ML estimates for possibly hypothetical materials:

crystal & symmetry & system & functional & remark & (+/0) charge transition level above the VBM [eV] \\
\hline
Cl3IMg2 & R-3m & I self-interstitial & ML-r2SCAN+rVV10 with HSE06 band edges & further charges may be stable & 2.13 \\
AlPSi & P3m1 & substitutional Zr impurity at the P site & ML-DD-RSH-CAM & further charges may be stable & 0.75 \\
HgMg2S3 & Cc & Mg self-interstitial & ML-r2SCAN+rVV10 with HSE06 band edges & further charges may be stable & 2.52 \\
MgSSeZn & R3m & substitutional Al impurity at the Zn site & ML-hybrid DFT (HSE06) & further charges may be stable & 3.01 \\
CdN2Zr & I-42d & antisite Zr on the Cd sublattice & ML-DD-RSH-CAM & further charges may be stable & 2.66 \\
CaSiO3 & C2/c & Gd on Ca's site & ML-DD-RSH-CAM & further charges may be stable; 4f levels left out & 7.83 \\
PbBiAuS3 & R3m & Bi vacancy & ML-hybrid DFT (HSE06) & further charges may be stable & 0.40 \\
Sc3HgO8 & P2/m & O vacancy & ML-r2SCAN+rVV10 with HSE06 band edges & further charges may be stable & 0.83 \\
baria & Fm-3m & substitutional Y impurity at the Ba site & ML-hybrid DFT (HSE06) & further charges may be stable & 3.36 \\
MgHgTe2 & I-42d & La on Hg's site & ML-hybrid DFT (HSE06) & further charges may be stable & 1.62 \\
Sr2CaLa2Ti3O12 & P1 & interstitial O & ML-r2SCAN with HSE06 band edges & further charges may be stable & 0.91 \\
Y16FeW7O48 & P1 & interstitial Li & ML-r2SCAN with HSE06 band edges & further charges may be stable & 2.12 \\
Ca4Al2Si2O11 & C2 & Mg on Al's site & ML-hybrid DFT (HSE06) & further charges may be stable & 0.41 \\
germanium disulphide & I4_1/acd & substitutional Cl impurity at the S site & ML-DD-RSH-CAM & further charges may be stable & 2.54 \\
Ag4K3O4Rb & P-1 & substitutional Er impurity at the Ag site & ML-DD-RSH-CAM & further charges may be stable; 4f levels left out & 3.13 \\
Ba2Sb2Zn & Ibam & substitutional Al impurity at the Zn site & ML-r2SCAN+rVV10 with HSE06 band edges & further charges may be stable & 0.77 \\
AgBBa4O6 & Cmcm & missing O atom & ML-r2SCAN with HSE06 band edges & further charges may be stable & 1.97 \\
strontium hafnium oxide & Pnma & substitutional Y impurity at the Sr site & ML-r2SCAN with HSE06 band edges & further charges may be stable & 5.69 \\
CdLu2O14UZn7 & P4/mnc & O self-interstitial & ML-hybrid DFT (HSE06) & further charges may be stable & 0.51 \\
magnesium dititanate & Cmcm & substitutional Al impurity at the Ti site & ML-r2SCAN with HSE06 band edges & further charges may be stable & 1.08 \\
Hg2MgS3 & Cmc2_1 & substitutional Fe impurity at the Mg site & ML-r2SCAN+rVV10 with HSE06 band edges & further charges may be stable & 1.18 \\
Ga2Ge2O8Sr & P2_1/c & O self-interstitial & ML-hybrid DFT (HSE06) & further charges may be stable & 1.36 \\
As7Ga8P & F-43m & substitutional Bi impurity at the As site & ML-hybrid DFT (HSE06) & further charges may be stable & 0.02 \\
Ga3LuO6 & R3 & substitutional vanadium impurity at the Ga site & ML-r2SCAN with HSE06 band edges & further charges may be stable & 2.96 \\